Provenance: each value below was estimated by a machine-learned model emulating the named method, and none was calculated or measured. Some random noise has been added.

Using ML-HSE06, we find that the neutral-pair binding energy (positive when the pair is more stable than its separate neutral parts) for a defect pair in SiGe, ordered as zinc blende (the real alloy is random) with Pd substituting for Si next to S substituting for Si is about 1.2 eV.
Going by ML-HSE06, the binding energy for Sc occupying one Ge site directly beside the Ge monovacancy in SiGe (remark: all defects neutral) should be 3.3 eV.
Density functional theory with ML-HSE06 puts the defect-pair binding energy for a complex of an interstitial O atom and Se on the Ge sublattice at nearest-neighbour separation in germanium (remark: all defects neutral) at 0.8 eV.
Property: pair binding energy (neutral charge states, negative if unbound); system: the first-neighbour pair formed by a substitutional Te atom and Au at an interstitial site in silicon; ML-HSE06 value: 0.5 eV.
With ML-HSE06, the defect-pair binding energy for the nearest-neighbour configuration of one S atom in place of a host Si atom and interstitial O in SiGe (F-43m) (remark: all defects neutral) is about 0.7 eV.
The trap binding energy (last interstitial only, all species neutral, positive if trapped) for an extra Li atom between lattice sites bound to the dopant-decorated vacancy As3V in Si (Fd-3m), according to ML-HSE06, is 2.45 eV.
The short answer is that the ML-HSE06 neutral-state binding energy for a pair of adjacent defects in Si (Fd-3m) comprising substitutional Ta and Ru substituting for Si is 2.54 eV.
System: the nearest-neighbour pair of Ni at an interstitial site and substitutional As on the Ge site in SiGe, ordered as zinc blende (the real alloy is random); functional: ML-HSE06; neutral-state binding energy: about 0.39 eV.
Within the ML-HSE06 approximation, the pairing energy (isolated neutral defects minus neutral pair, positive if bound) for one Nb atom in an interstitial position and substitutional As on the Si site on neighbouring sites in Si (Fd-3m) takes the value 0.2 eV.
The ML-HSE06 prediction for the defect-pair binding energy (all species neutral, positive for attraction) of the nearest-neighbour pair of the S_i defect and interstitial Ni in silicon is about 1.4 eV.
The neutral-pair binding energy (positive when the pair is more stable than its separate neutral parts) that ML-HSE06 assigns to the first-neighbour pair formed by the Ta interstitial and Al substituting for Ge in SiGe, ordered as zinc blende (the real alloy is random) is about 1.36 eV.
The binding energy (energy released when two neutral defects form a neutral pair) obtained with ML-HSE06 for the In-on-Ge substitution adjacent to the Zr_Ge substitutional defect in SiGe, ordered as zinc blende (the real alloy is random) is 0.9 eV.
In this work, the pair binding energy (energy of the isolated neutral defects minus that of the neutral pair) for substitutional Y on the Si site in the first coordination shell of Ga on the Si sublattice in Si (Fd-3m) at the ML-HSE06 level is about 0.94 eV.
Within the ML-HSE06 approximation, the pair binding strength (energy by which the neutral pair lies below its separate neutral constituents) for a vacant Si site next to one Ag atom in place of a host Si atom in SiGe, ordered as zinc blende (the real alloy is random) takes the value 2.13 eV.
Going by ML-HSE06, the overall cluster binding energy (all species neutral, positive when more stable than the fully separated parts) for a cluster of two Ge and two As substituted next to a vacancy in Si should be 4.45 eV.
